1. monoclinic CaLu₂ZrS₆ (C2/c, no. 15): ML-r²SCAN+rVV10 shifted to the HSE06 gap birefringence at 589 nm 0.116
2. tetragonal Zr₄MoAu₃ (P4/mmm, no. 123): ML-r2SCAN log moment slope with log volume 3.62